Surrogate-model predictions

## monoclinic HfO2, F replacing an O atom next to Nb on the Hf site
ML-HSE06 results
neutral binding energy: 1.45 eV